Estimates from a network trained on simulations for possibly hypothetical materials

Calculations on a-HfSiO4 with a MgSn overlayer with ML-r²SCAN (remark: a learned potential made the glass; this method failed a lab check) yield an effective work function (EWF) of 3.8 eV.